Estimates, from a fitted model

Columns: ML-estimated volume per atom [Å³]; ML-estimated formation enthalpy per atom [eV/atom]; ML-estimated rigidity [GPa]; ML-estimated thermal conductivity [W/(m K)]; ML-estimated Debye temperature [kelvin]
Ba5Ge6In6 | 30 -0.52 25.1 5.6 210
MnAg | 16.6 0.02 35.9 46.7 270
Tl2Nb0.2CoP0.8FO4 | 15.6 -1.86 21.5 1.06 240
HoSi4Co [P21/c] | 15.5 -0.55 87 17.9 530
KLa5C2Br10 | 31 -1.98 13.2 0.81 170
AgSm(CO3)2 | 12.3 -1.99 29.3 1.24 330
BaSMoO5F2 | 14.8 -2.38 18.0 1.39 260
Cs2KSb0.08Rh0.92Br6 | 35 -1.47 6.9 0.410 130
Li5Al0.4Pr0.6O4 [Pmmn] | 9.9 -2.49 57 2.65 640
LuMn4Ga8 | 15.5 -0.29 60 10.8 340
H6C2SeBr2O | 14.0 -0.33 5.4 1.05 190
KCsSi2H4O7 [C2/c] | 13.0 -2.17 16.4 1.10 330
BC4I7Cl2O2F2 | 27 -0.54 4.66 0.97 120
KLiB2H10N2 | 9.8 -0.37 9.5 1.54 370
MgBi4 | 31 -0.11 11.6 9.0 110
HgC6H4BrClO2 [C2/c] | 13.9 -0.26 6.1 1.31 180
F6IrMn [P-1] | 13.6 -2.09 16.3 2.54 230
Cu2H2Se2S7 | 19.9 -0.06 10.0 1.77 210
Rb3CrS6N6 | 22 -0.20 7.5 1.34 190
NaGdCr2O8 | 14.0 -2.31 26.5 3.23 350
C7Cl5N2Se2 | 19.0 0.15 4.59 1.99 170
Sm3Ga4Ni4 | 17.9 -0.63 41.2 13.0 290
SrVH5NO4F | 10.1 -1.69 20.1 1.29 380
Cs3Sc2I9 [P63/mmc] | 43 -1.62 6.8 0.454 110